Estimates for ideal, clean interfaces

## R-3m B(10-11) on Amm2 La4O4Se3(100)
ML-r2SCAN+rVV10 results
ideal work of separation (W_sep): 1.4 J m⁻²

## WSi2(001) on a TiTc(100) substrate
ML-r2SCAN+rVV10 results
ideal work of separation (W_sep): 6.88 J m⁻²

## K(110) bonded to corundum-structured In2O3(01−12)
ML-r2SCAN+rVV10 results
remark: this method failed a lab check: a work of adhesion's change between two substrates
separation work: 0.96 J m⁻²

## Fm-3m Co2MnGa(100) on P-3m1 MgAl2C2(0001)
ML-r2SCAN+rVV10 results
remark: this method failed a lab check: work of separation
ideal work of separation (W_sep): 3.1 J m⁻²

## P42/mnm TiO2(110) on P-62m NaO(10-10)
ML-r2SCAN+rVV10 results
ideal work of separation (W_sep): 1.17 J m⁻²

## YGe3(001) on an YB4(100) substrate
ML-r2SCAN+rVV10 results
ideal work of separation (W_sep): 2.36 J m⁻²

## CoPt(001) on a TiSe2(0001) substrate
ML-r2SCAN+rVV10 results
ideal work of separation (W_sep): 1.67 J m⁻²

## Tc(10-10) on a MgAs4(100) substrate
ML-r2SCAN+rVV10 results
remark: this method failed a lab check: work of separation
ideal work of separation (W_sep): 2.34 J m⁻²

## Ti3Al(10-10) on a NdSe2(100) substrate
ML-r2SCAN+rVV10 results
remark: this method failed a lab check: work of separation
ideal work of separation (W_sep): 2.2 J m⁻²

## SrZnO2(001) on a CoAl2O4(111) substrate
ML-r2SCAN+rVV10 results
ideal work of separation (W_sep): 1.83 J m⁻²

## YB6(111) on an YPO4(110) substrate
ML-r2SCAN+rVV10 results
remark: this method failed a lab check: work of separation
ideal work of separation (W_sep): 1.14 J m⁻²

## Pm-3m Cu3Au(110) on Pm-3m SrTiO3(110)
ML-r2SCAN+rVV10 results
remark: this method failed a lab check: work of separation
ideal work of separation (W_sep): 1.31 J m⁻²